ML estimates for known or invented materials (not first-principles results):

Formula & Method & Remark & Formation energy per atom [eV per atom] \\
\hline
amorphous Ge₁₁Si₅Sb₇₄Te₁₀ & ML-r2SCAN+D3 & a learned potential made the glass & 0.06 \\
amorphous Si₀.₉₆Ti₀.₀₄O₁.₂₆₃N₀.₄₉₁ & ML-r²SCAN & a learned potential made the glass & -2.30 \\
amorphous 68.4SiO₂·24.3Y₂O₃·7.2Ta₂O₅ & ML-r²SCAN & a learned potential made the glass & -3.25 \\
amorphous Ge₉S₉₁ & ML-r2SCAN+D3 & a learned potential made the glass & -0.04 \\
amorphous Ga₁₄Te₈₆ & ML-r2SCAN+D3 & a learned potential made the glass & -0.01 \\
amorphous Ge28As29Se35Ga8 & ML-r2SCAN+D3 & a learned potential made the glass & -0.12 \\
amorphous Ta₀.₄₅Si₀.₃₉La₀.₁₆O₁.₁₆₃N₀.₆₅₄ & ML-r²SCAN & a learned potential made the glass & -2.32 \\
amorphous As₁₈Te₇₅S₇ & ML-r2SCAN+D3 & a learned potential made the glass & 0.11 \\
amorphous V₁₆Ge₃₂Se₅₂ & ML-r2SCAN+D3 & a learned potential made the glass & -0.39 \\
amorphous (Al₂O₃)₀.₆₈₁(SiO₂)₀.₃₁₉ & ML-r²SCAN & a learned potential made the glass & -3.07 \\
amorphous Ge₂₅As₁Te₇₄ & ML-r2SCAN+D3 & a learned potential made the glass & 0.08 \\
amorphous (SiO₂)₀.₉₀₁(Nb₂O₅)₀.₀₉₉ & ML-r²SCAN & a learned potential made the glass & -2.90 \\
amorphous Y35Si31La17Mg17 oxide & ML-r²SCAN & a learned potential made the glass & -3.40 \\
amorphous As27Te55Se18 & ML-r2SCAN+D3 & a learned potential made the glass & 0.09 \\
amorphous Si₁₉As₈Se₇₃ & ML-r2SCAN+D3 & a learned potential made the glass & -0.22 \\
amorphous Ge32Sb24Se44 & ML-r2SCAN+D3 & a learned potential made the glass & -0.08 \\